Task: estimate the ML-r2SCAN meta-GGA result for tetragonal Mg3Pt4Cu (P4/mmm, No. 123).
Answer: elastic constant (C66) 78.8 GPa

Task: estimate the ML-r2SCAN+rVV10 result for P4/mmm TiAl(101) grown on P63/mmc Na3As(0001).
Answer: interface dipole 2.38 eV

Q: What does ML-r2SCAN+rVV10 give for hexagonal BaK2P2(10-10) surface (P63/mmc, No. 194)?
A: The estimated gap at face is 0.40 eV.

Task: estimate the ML-r2SCAN meta-GGA result for tetragonal ordered CaMgGe0.5Si0.5 (P4mm, No. 99).
Answer: largest longitudinal d 0.5 pC/N